A fitted model's guesses for real and hypothetical materials.

AlAs1−xSbx (x = 0.125)/InxGa1−xAs (x = 0.25) heterostructure, pseudomorphic on InP(001); ML-HSE06+SOC (remark: this method failed a lab check); hole barrier from the first layer into the second -0.3 eV